formula, functional, remark, static relative permittivity
melt-quenched amorphous Y0.73Ba0.27Ox, ML-r²SCAN, a learned potential made the glass, 17.2
"melt-quenched amorphous Si-Zr-O-N (cation ratio Si:Zr = 59:41, N/(N+O) = 0.37)", ML-r²SCAN, a learned potential made the glass, 12.8
melt-quenched amorphous silicon titanium oxide (Ti/(Si+Ti) = 0.13), ML-r²SCAN, a learned potential made the glass, 4.46
melt-quenched amorphous indium zinc gallium oxide (In0.7Zn0.17Ga0.13O1.415), ML-r²SCAN, a learned potential made the glass, 15.2
amorphous Ge28Se47Sb25, ML-r²SCAN, a learned potential made the glass, 23.3
"melt-quenched amorphous Al-La-Si-Hf-O-N (cation ratio Al:La:Si:Hf = 42:30:17:11, N/(N+O) = 0.45)", ML-r²SCAN, a learned potential made the glass, 16.3
"melt-quenched amorphous Y-Sr-Nb-O-N (cation ratio Y:Sr:Nb = 77:16:7, N/(N+O) = 0.5)", ML-r²SCAN, a learned potential made the glass, 20.2
"melt-quenched amorphous Hf-Sr-Al-O-N (cation ratio Hf:Sr:Al = 58:36:6, N/(N+O) = 0.5)", ML-r²SCAN, a learned potential made the glass, 17.2
melt-quenched amorphous In0.44W0.26Sn0.18Ga0.12Ox, ML-r²SCAN, a learned potential made the glass, 14.4
"melt-quenched amorphous Ga–H (82 at.% Ga and 18 at.% H, ρ = 1.947 g/cm³)", ML-r²SCAN, a learned potential made the glass, 17.8
"melt-quenched amorphous Hf-Ba-O-N (cation ratio Hf:Ba = 67:33, N/(N+O) = 0.33)", ML-r²SCAN, a learned potential made the glass, 17.7
amorphous Al86Te7Mg7 oxynitride with 10% N, ML-r²SCAN, a learned potential made the glass, 9.5
melt-quenched amorphous Hf0.66Lu0.34Ox, ML-r²SCAN, a learned potential made the glass, 17.7
amorphous Al72Y15Ca13 oxide, ML-r²SCAN, a learned potential made the glass, 10.4
melt-quenched amorphous In0.43Sn0.36Ge0.11Si0.1Ox, ML-r²SCAN, a learned potential made the glass, 13.6
melt-quenched amorphous Ti0.59B0.41Ox, ML-r²SCAN, a learned potential made the glass, 15.4
"melt-quenched amorphous Ge–Sb–Te–Se (56 at.% Ge, 15 at.% Sb, 20 at.% Te and 9 at.% Se)", ML-r²SCAN, a learned potential made the glass, 28.6
melt-quenched amorphous Ta0.55Nb0.4Hf0.05Ox, ML-r²SCAN, a learned potential made the glass, 20.4
melt-quenched amorphous GaMgOx (Ga:Mg = 80:20), ML-r²SCAN, a learned potential made the glass, 10.9
amorphous Ti65W24Si11 oxide, ML-r²SCAN, a learned potential made the glass, 18.0
amorphous Ga26S7Se67, ML-r²SCAN, a learned potential made the glass, 11.0
melt-quenched amorphous Al0.48Zr0.35Mg0.17Ox, ML-r²SCAN, a learned potential made the glass, 14.2
melt-quenched amorphous InSnSiOx (In:Sn:Si = 90:7:3), ML-r²SCAN, a learned potential made the glass, 15.8
amorphous La52Zn18Se30, ML-r²SCAN, a learned potential made the glass, 21.7